compound  method  remark  n-type Schottky barrier height [eV]
Ag3Sn on F-terminated diamond(110)  ML-r²SCAN with HSE06 band edges  this method failed a lab check  0.69
Rh3Te2 contact on c-BN(001)  ML-r²SCAN with HSE06 band edges  this method failed a lab check  3.61
PtBi2 contact on Si(110)  ML-r²SCAN with HSE06 band edges  this method failed a lab check  0.68
TaPd2 contact on Ge(100)  ML-r²SCAN with HSE06 band edges  this method failed a lab check  0.59